# Predictions of a model fitted to DFT (not simulated directly)

According to ML-r²SCAN on a learned potential's paths, O migration by the interstitial mechanism in BaCaTb2Nd2O8 (P21/m) (charge: 2, path: the easiest) has a migration energy of 0.9 eV.

At the ML-DFT-r2SCAN level, V₄Co₃GdO₁₆ (C222, #21) (T = 300 K) shows a phonon thermal conductivity of the isotopically pure crystal of 6 W/m-K.

According to ML-DFT-r2SCAN, the Co–Ni antisite pair in Cu₂Ni₂Co (P4/nmm, #129) (charge: 0) has an energy required to interchange two atoms on nearby lattice sites of -0.1 eV.

According to ML-r²SCAN+rVV10, amorphous Ti₀.₅₈Hf₀.₃₅Zr₀.₀₇O₂ (remark: a learned potential made the glass) has an elastic modulus of 134 GPa.